According to ML-r2SCAN and r2SCAN+rVV10, Pb3SnTe4 (Pmn21) has a static dielectric constant ε$_0$ of 81.
At the ML-r2SCAN+U and HSE06 level, gillespite-type BaCrSi$_4$O$_{10}$ shows a static dielectric constant ε$_0$ of 6.37.
At the ML-r2SCAN and HSE06 level, orthorhombic CsO$_3$ (Imm2, No. 44) shows a static dielectric constant ε$_0$ of 5.09.
According to ML-r2SCAN+U and HSE06, RbMnCl3·2H2O (Pcca) has a static dielectric constant ε$_0$ of 6.9.
According to ML-r2SCANh, SrTa2CdSb2O12 (Pbam) has a static dielectric constant ε$_0$ of 22.0.
At the ML-r2SCAN+U and HSE06 level, monoclinic NaScAs$_2$O$_7$ (C2, No. 5) shows a static dielectric constant ε$_0$ of 10.2.
At the ML-r2SCAN and PBEsol level, Gd2O2Po (C2/m) shows a static dielectric constant ε$_0$ of 21.7.
According to ML-r2SCAN+U and HSE06, cubic Ra$_2$ScUO$_6$ (Fm$\bar{3}$m, No. 225) has a static dielectric constant ε$_0$ of 22.5.
According to ML-DFT-r2SCAN, BaHf(PO4)2 (C2/c) has a static dielectric constant ε$_0$ of 10.5.
At the ML-DFT-r2SCAN level, orthorhombic Pa$_2$O$_5$ (Pbam, No. 55) shows a static dielectric constant ε$_0$ of 29.3.
According to ML-DFT-r2SCAN, triclinic Zn$_2$InGaBS$_6$ (P$\bar{1}$, No. 2) has a static dielectric constant ε$_0$ of 10.3.
At the ML-r2SCAN and r2SCAN+rVV10 level, triclinic BaAu$_2$GeO$_3$S (P$\bar{1}$, No. 2) shows a static dielectric constant ε$_0$ of 10.4.